crystal  symmetry  system  method  remark  result
GaNi<sub>13</sub>Pd<sub>2</sub>Al<sub>4</sub>  P4<sub>2</sub>/m  -  ML-DFT (r2SCAN)  -  cohesion energy 4.67 eV per atom
KTaTeO6  P-31c  -  ML-r2SCAN shifted to the HSE06 gap  -  long-wavelength refractive-index anisotropy 0.129
MgIn<sub>5</sub>Ga<sub>4</sub>  P4/mmm  -  ML-DFT (r2SCAN)  -  imaginary part of the dielectric constant due to interband transitions at 1 eV 70
MgTi2O5  Cmc21  -  ML-DFT (r2SCAN)  -  hydrostatic piezoelectric strain coefficient (magnitude) 1.52 pC/N
DyMgZn13Pd2Pt2  Fm-3m  -  ML-DFT (r2SCAN)  -  reflectance at 450 nm 56.6 %
amorphous titanium hafnium aluminum oxide (Ti<sub>0.58</sub>Hf<sub>0.26</sub>Al<sub>0.16</sub>O<sub>1.92</sub>)  -  -  ML-r2SCAN with HSE06's shift  a learned potential made the glass; this method failed a lab check  n at 633 nm 2.223
Li<sub>3</sub>Cr<sub>3</sub>Sb<sub>2</sub>O<sub>16</sub>  P1  -  ML-r2SCAN+U  -  CB1–CB2 separation within the CBM spin channel 0.76 eV
BaY<sub>3</sub>NbO<sub>9</sub>  P1  at 300 K  ML-DFT (r2SCAN)  -  lattice thermal conductivity at a crystallite size of 100 nm 2.16 W/mK